ML-HSE predicts that the (102) surface plane of C<sub>24</sub>H<sub>24</sub>BN (space group I-42m) (from the bulk band edges) has a valence band maximum below the vacuum level of 5.93 eV.

ML-r²SCAN predicts that the (110) surface plane of sulvanite-type copper tantalum telluride (from the bulk band edges) has a valence band maximum below the vacuum level of 4.57 eV.

ML-r²SCAN gives the (0001) surface plane of manganese hexafluorozirconate (MnZrF<sub>6</sub>) (space group R-3) (from the bulk band edges) a valence band maximum below the vacuum level of 7.70 eV.

ML-r²SCAN gives the (10-10) surface plane of Sc<sub>4</sub>ZnOS<sub>6</sub> (space group P6<sub>3</sub>mc) (from the bulk band edges) a valence band maximum below the vacuum level of 6.11 eV.

ML-HSE predicts that the (0001) surface of Bi3Mg2Sb3O14 (space group R-3m) (from the bulk band edges) has a valence band maximum below the vacuum level of 6.19 eV.

ML-r²SCAN predicts that the (001) surface plane of SiH<sub>2</sub> (space group P2<sub>1</sub>/m) (from the bulk band edges) has a valence band maximum below the vacuum level of 6.30 eV.

ML-HSE predicts that the (001) surface plane of ordered Mg<sub>0.5</sub>Zn<sub>0.5</sub>O (space group C2/c) (from the bulk band edges) has a valence band maximum below the vacuum level of 6.31 eV.

ML-r²SCAN predicts that the (010) surface plane of Cs<sub>3</sub>K<sub>9</sub>B<sub>24</sub>O<sub>40</sub>Br<sub>4</sub> (space group Cm) (from the bulk band edges) has a valence band maximum below the vacuum level of 6.30 eV.

ML-HSE gives the (10-11) surface plane of K<sub>4</sub>HgAs<sub>2</sub> (space group R-3m) (from the bulk band edges) a valence band maximum below the vacuum level of 2.68 eV.

ML-r²SCAN predicts that the (010) surface plane of CaCrAg<sub>4</sub>TeF<sub>7</sub> (space group Pccm) (from the bulk band edges) has a valence band maximum below the vacuum level of 5.39 eV.

ML-HSE gives the (010) surface of LaS2 (space group C2/m) (from the bulk band edges) a valence band maximum below the vacuum level of 5.02 eV.

ML-HSE gives the (100) surface plane of Ba<sub>2</sub>Nb<sub>2</sub>O<sub>7</sub> (space group P2<sub>1</sub>) (from the bulk band edges) a valence band maximum below the vacuum level of 6.34 eV.